the (110) Hf3Rh surface [#223] was studied in ML-DFT-r2SCAN, where its surface energy σ equals 1.89 J/m².
Within ML-r2SCAN+rVV10, CsGdMgSe3 [Cmcm] is found to have a predicted band gap of 2.73 eV.